Estimates from a network trained on simulations for real and hypothetical materials (not calculations):

crystal, functional, remark, result
orthorhombic calcium titanate (010)/hexagonal tungsten disulfide (0001) junction, ML-r²SCAN+rVV10 with HSE06 band edges, -, valence band offset E_v(CaTiO₃) − E_v(WS₂) -1.58 eV
orthorhombic AgCu₂PS₄(010)/tetragonal Bi₂OS₂(001) junction, ML-r²SCAN+rVV10 with HSE06 band edges, -, valence band offset E_v(AgCu₂PS₄) − E_v(Bi₂OS₂) -0.16 eV
cubic calcium fluoride (111)/thortveitite-type indium disilicate (110) junction, ML-r²SCAN+rVV10 with HSE06 band edges, -, valence band offset E_v(CaF₂) − E_v(In₂Si₂O₇) -1.86 eV
orthorhombic strontium zirconate (001)/cubic magnesium germanide (110) junction, ML-r²SCAN+rVV10 with HSE06 band edges, -, valence band offset E_v(SrZrO₃) − E_v(Mg₂Ge) -4.40 eV
"orthorhombic beryllium silicon nitride (010)/tetragonal copper indium diselenide (101) junction, lattice match 2", ML-r²SCAN+rVV10 with HSE06 band edges, -, valence band offset E_v(BeSiN₂) − E_v(CuInSe₂) -2.02 eV
tetragonal HgCdTe₂(001) [zincblende (100)]/kesterite-type CZTS(100) junction, ML-r²SCAN+rVV10 with HSE06 band edges, -, valence band offset E_v(HgCdTe₂) − E_v(Cu₂ZnSnS₄) 0.72 eV
trigonal calcium iodide (0001)/tetragonal Ba₄As₂O(001) junction, ML-r²SCAN+rVV10 with HSE06 band edges, -, valence band offset E_v(CaI₂) − E_v(Ba₄As₂O) -3.33 eV
hexagonal gallium nitride (0001)A/cubic lanthanum phosphide (100) junction, ML-r²SCAN+rVV10 with HSE06 band edges, -, valence band offset E_v(GaN) − E_v(LaP) -1.70 eV
"tetragonal tungsten trioxide (001)/hexagonal potassium arsenide (0001) junction, lattice match 2", ML-r²SCAN+rVV10 with HSE06 band edges, -, valence band offset E_v(WO₃) − E_v(K₃As) -2.10 eV
cubic magnesium selenide (100)/monoclinic bismuth vanadate (010) junction, ML-r²SCAN+rVV10 with HSE06 band edges, -, valence band offset E_v(MgSe) − E_v(BiVO₄) 1.97 eV
mullite-type Bi₂Al₄O₉(100)/rhombohedral germanium telluride (11-20) junction, ML-r²SCAN+rVV10 with HSE06 band edges, -, valence band offset E_v(Bi₂Al₄O₉) − E_v(GeTe) -1.96 eV
cubic silver bromide (100)/β-BaB₂O₄(11-20) junction, ML-r²SCAN+rVV10 with HSE06 band edges, -, valence band offset E_v(AgBr) − E_v(BaB₂O₄) 2.05 eV
cubic zirconia(111)/t-ZrO₂(101) junction, ML-r²SCAN+rVV10 with HSE06 band edges, -, valence band offset E_v(film) − E_v(substrate) 0.41 eV
Fm-3m ZrO2(110) on P-3m1 La2O2S(0001), ML-r²SCAN+rVV10 with HSE06 band edges, -, valence band offset E_v(ZrO₂) − E_v(La₂O₂S) -0.64 eV
R-3m RbSmSe2(10-14) on Fm-3m SrF2(110), ML-r²SCAN+rVV10 with HSE06 band edges, 4f levels left out, valence band offset E_v(RbSmSe₂) − E_v(SrF₂) 5.13 eV
cubic lanthanum oxide (110)/cubic copper(I) iodide (110) junction, ML-r²SCAN+rVV10 with HSE06 band edges, -, valence band offset E_v(La₂O₃) − E_v(CuI) -1.75 eV
hexagonal praseodymium bromide (10-11)/rhombohedral Bi₂Te₂Se(0001) junction, ML-r²SCAN+rVV10 with HSE06 band edges, 4f levels left out, valence band offset E_v(PrBr₃) − E_v(Bi₂Te₂Se) -2.32 eV
rhombohedral scandium borate (10-11)/orthorhombic strontium carbonate (101) junction, ML-r²SCAN+rVV10 with HSE06 band edges, -, valence band offset E_v(ScBO₃) − E_v(SrCO₃) -0.09 eV
rhombohedral Ge₄As₂Te₇(0001)/rhombohedral RbNdSe₂(10-14) junction, ML-r²SCAN+rVV10 with HSE06 band edges, 4f levels left out, valence band offset E_v(Ge₄As₂Te₇) − E_v(RbNdSe₂) 0.66 eV
P63/mmc MoTe2(0001) on R-3m SmSI(0001), ML-r²SCAN+rVV10 with HSE06 band edges, 4f levels left out, valence band offset E_v(MoTe₂) − E_v(SmSI) 1.54 eV
α-GaF₃(01-12)/cubic germanium(100) junction, ML-r²SCAN+rVV10 with HSE06 band edges, -, valence band offset E_v(GaF₃) − E_v(Ge) -6.59 eV
cubic perovskite rubidium calcium fluoride (100)/tetragonal lead titanate (100) junction, ML-r²SCAN+rVV10 with HSE06 band edges, -, valence band offset E_v(RbCaF₃) − E_v(PbTiO₃) -3.74 eV
orthorhombic ZrGeTe₄(010)/tetragonal copper indium sulfide (110) junction, ML-r²SCAN+rVV10 with HSE06 band edges, -, valence band offset E_v(ZrGeTe₄) − E_v(CuInS₂) 0.55 eV
silicon carbide (110) [F-43m]/hexagonal cadmium sulfide (10-10) junction, ML-r²SCAN+rVV10 with HSE06 band edges, -, valence band offset E_v(SiC) − E_v(CdS) 0.17 eV